Machine-learning estimates, not calculations

[ML-HSE06] HfO2 (Pca21), Be occupying one Hf site paired with C substituting for O at nearest-neighbour distance: binding energy with the Fermi level at mid-gap = 3.93 eV
[ML-predicted HSE06] 4H-SiC, Co_i interstitial beside a scandium atom occupying a silicon site: binding energy for E_F pinned at mid-gap = 1.01 eV